Neural-network predictions for materials that may not exist (not calculations).

At the ML-r2SCAN meta-GGA level, MgPd on CdSe(0001) shows an interface energy of 0.11 J/m².